Rough figures, taken from calculations and perturbed at random.

The predicted upper bound on the 3D migration barrier for Na_i diffusion in HfO2 (P21/c, No. 14, monoclinic, 1+ charge state), using approximate r²SCAN, is about 2.90 eV.
Evaluating the upper bound on the 3D migration barrier for H_i diffusion in ordered In0.5Ga0.5As (P-4m2, No. 115, ordered zinc-blende, 1+ charge state) with approximate r²SCAN gives about 1.1 eV.
In this work, the upper bound on the 3D migration barrier for Cr_i diffusion in ordered Hf0.5Zr0.5O2 (Pc, No. 7, ordered ferroelectric, neutral charge state, unpaired electrons: 2) (remark: If the spin changes on the way, to 4 unpaired electrons, the barrier in r2SCAN could be as low as 1.94 eV; If the spin changes on the way, to 4 unpaired electrons, the barrier in HSE06 could be as low as 1.79 eV) at the approximate r²SCAN level is 3.9 eV.
[approximate r²SCAN] The (1 0 0) in-plane migration barrier (upper bound) for O-vacancy-assisted migration of O-site Cl in Al2O3 (C2/m, No. 12, θ-phase, 3+ charge state) is about 2.94 eV.
Result for Fe_i diffusion in TiO2 (P42/mnm, No. 136, rutile, 3+ charge state, unpaired electrons: 3) (remark: The test that the top is a first-order saddle didn't settle; If the spin changes on the way, to 5 unpaired electrons, the barrier in r2SCAN could be as low as 0.20 eV; In HSE06 the form with 5 unpaired electrons is 0.30 eV lower, and its own barrier is 0.24 eV), approximate r²SCAN level, upper bound on the 3D migration barrier: about 1.95 eV.
Method: approximate r²SCAN; property: upper bound on the 3D migration barrier; structure: P_i diffusion in ordered Hf0.5Zr0.5O2 (Pc, No. 7, ordered ferroelectric, 1- charge state); value: about 1.5 eV.
For reference, the approximate r²SCAN upper bound on the 3D migration barrier for Ge migration by the vacancy mechanism in NiSi (Pnma, orthorhombic, on Ni's site, paired with a vacancy of Ni) is 2.5 eV.
Note that the approximate r²SCAN upper bound on the 3D migration barrier for Co migration by the interstitial mechanism in HfO2 (P21/c, monoclinic, charge +2, unpaired electrons: 1) (remark: If the spin changes on the way, to 3 unpaired electrons, the barrier in r2SCAN could be as low as 3.10 eV; If the spin changes on the way, to 3 unpaired electrons, the barrier in HSE06 could be as low as 2.89 eV) is 4.10 eV.
The entry for Ge_i diffusion in ZnGaInO4 (P2/m, No. 10, ordered crystalline, 2+ charge state) records the approximate r²SCAN (0 0 1) in-plane migration barrier (upper bound) as about 1.63 eV.
The approximate r²SCAN data give the (0 0 1) in-plane migration barrier (upper bound) for N_i diffusion in ZnGaInO4 (P2/m, No. 10, ordered crystalline, 1- charge state) as about 1.62 eV.
If approximate r²SCAN is used for B_i diffusion in Si2N2O (Cmc21, No. 36, orthorhombic, 3+ charge state), the resulting (1 0 0) in-plane migration barrier (upper bound) is 2.1 eV.
For Pt_i diffusion in ZnO (1+ charge state, unpaired electrons: 1), the upper bound on the 3D migration barrier at the approximate r²SCAN level of theory is 0.5 eV.
